{"compound": "C11H9F2N3O", "space_group": "P-1", "method": "ML-r2SCAN+rVV10", "B0 [GPa]": 14.2}
{"compound": "Cu2Eu3LiNd3S9", "space_group": "Pnma", "method": "ML-HSE06 hybrid DFT", "remark": "4f levels left out", "predicted electronic band gap [eV]": 1.01}
{"compound": "Nb2O5 (111)–CoAl (110) interface", "method": "ML-r2SCAN+rVV10 with HSE06 band edges", "n-type Schottky barrier [eV]": 0.44}
{"compound": "As32AuS8Sc36", "space_group": "C2/m", "method": "ML-r2SCAN+rVV10", "formation energy from the elements [eV per atom]": -1.66}
{"compound": "phosphorus oxyfluoride (POF3)", "space_group": "R3m", "method": "ML-r2SCAN+rVV10", "predicted electronic band gap [eV]": 7.24}
{"compound": "(100) Mo3Pd2Sr5Zn3 surface", "space_group": "Pm-3m", "method": "ML-r2SCAN meta-GGA", "electron work function [eV]": 2.67}
{"compound": "IrSiS", "space_group": "P21/c", "system": "As on S's site", "method": "ML-r2SCAN with HSE06 band edges", "remark": "further charges may be stable", "(0/−) defect level above the top of the valence band [eV]": 0.17}
{"compound": "sodium tetrafluoroantimonate (NaSbF4)", "space_group": "P4/mmm", "system": "(101) face", "method": "ML-r2SCAN meta-GGA", "E_vac − E_VBM [eV]": 6.84}
{"compound": "amorphous Te88La12 oxynitride with 34% N", "method": "ML-r2SCAN meta-GGA", "remark": "a learned potential made the glass", "energy of formation (E_form) [eV per atom]": -1.23}
{"compound": "Ba2Ni2Ca", "space_group": "Cmmm", "system": "(001) surface", "method": "ML-r2SCAN meta-GGA", "electron work function [eV]": 2.48}
{"compound": "Pt2Si2Tm", "space_group": "I4/mmm", "method": "ML-r2SCAN meta-GGA", "remark": "4f levels left out", "predicted electronic band gap [eV]": 0.00}
{"compound": "Se in Ru at 600 K", "method": "ML-r2SCAN meta-GGA", "intergranular segregation free energy [eV]": -1.23}
{"compound": "(001) C4Sr3Te surface", "space_group": "Immm", "method": "ML-r2SCAN meta-GGA", "E_vac − E_VBM [eV]": 4.37}
{"compound": "β-(AlxGa1−x)2O3 (x = 0.75)/β-Al0.5In0.25Ga1.25O3 heterojunction, strained to β-Al0.75Ga1.25O3 (−201)", "method": "an ML model of a dielectric-dependent hybrid+SOC", "remark": "this method failed a lab check", "ΔEc (β-Al0.5In0.25Ga1.25O3 relative to β-Al1.5Ga0.5O3) [eV]": -1.02}
{"compound": "amorphous Si0.37Se0.25S0.2Sb0.18", "method": "ML-r2SCAN+D3", "remark": "a learned potential made the glass", "energy of formation (E_form) [eV per atom]": -0.22}
{"compound": "NbNiTi", "space_group": "Fmmm", "method": "ML-HSE06 hybrid DFT", "predicted electronic band gap [eV]": 0.00}